Surrogate-model predictions for known or invented materials (not simulated directly)

[ML-r²SCAN] (11-20) Mn9S11 surface (P6_3/m): work function = 5.36 eV